ML-r²SCAN+rVV10 gives a-NbSiTaOx (Nb:Si:Ta = 44:33:23) (remark: a learned potential made the glass) an elastic modulus (E) of 67 GPa.